Surrogate-model predictions

estimated r2SCAN+rVV10 predicts that Pmn21 WTe2(001) on Fm-3m AcH2(111) has a separation work of 1.02 J/m².

estimated r2SCAN+rVV10 predicts that Pm-3m HfRu(110) on I41/amd Sn(110) has a separation work of 2.57 J/m².

estimated r2SCAN+rVV10 gives Pm-3m Ni3Ge(111) on P-6m2 LiPd(10-10) a separation work of 3.14 J/m².

estimated r2SCAN+rVV10 gives Bi(0001)/AuZn(100) a separation work of 0.97 J/m².